RbWUO6 in P21/c by ML-r2SCAN+U → predicted energy gap 2.17 eV
GaAlP2 in R3m, point defect Si_Al by ML-DFT-HSE06 (remark: further charges may be stable) → (1+/0) defect level above the top of the valence band 2.23 eV